Surrogate-model predictions for real and hypothetical materials:

When Be2Cd3Cs2K3P5 [P63/mmc, #194] is calculated with ML-r²SCAN, the mean linear CTE at 300 K is 19 ppm/°C.
When Hf6In2N [I-4m2, #119] is calculated with ML-r2SCAN, quasi-harmonic to first order, the average linear CTE at 300 K (r2SCAN) is 8 ppm/°C.
We ran ML-r2SCAN, quasi-harmonic to first order on ZnTa2N4 [P-4m2] and found that its average linear CTE at 300 K (r2SCAN) is 6 ppm/°C.
We ran ML-r²SCAN on FeGa2Sn [P21/c, #14] and found that its mean linear CTE at 300 K is 17 ppm/°C.
We ran ML-r2SCAN, quasi-harmonic to first order on Fe3ScSi2 [Pmmn, #59] and found that its average linear CTE at 300 K (r2SCAN) is 9 ppm/°C.
We ran ML-r2SCAN, quasi-harmonic to first order on Al4BLiO8 [F-43m, #216] and found that its average linear CTE at 300 K (r2SCAN) is 6 ppm/°C.
When Br6FLi4Mo [P-1, #2] is calculated with ML-r2SCAN, quasi-harmonic to first order, the average linear CTE at 300 K (r2SCAN) is 34 ppm/°C.
When B2Ti [P6/mmm, #191] is calculated with ML-r²SCAN, the mean linear CTE at 300 K is 5 ppm/°C.
We ran ML-r2SCAN, quasi-harmonic to first order on ordered Ba0.5Sr0.5ZrO3 [I-42m, #121] and found that its average linear CTE at 300 K (r2SCAN) is 9 ppm/°C.
When Si6Y [Pm-3m, #221] is calculated with ML-r2SCAN, quasi-harmonic to first order, the average linear CTE at 300 K (r2SCAN) is 13 ppm/°C.
We ran ML-r²SCAN on Fe9La2Ni6Sr3 [P-31m, #162] and found that its mean linear CTE at 300 K is 12 ppm/°C.
When AsO6ScSn [Cmmm, #65] is calculated with ML-r2SCAN, quasi-harmonic to first order, the average linear CTE at 300 K (r2SCAN) is 5 ppm/°C.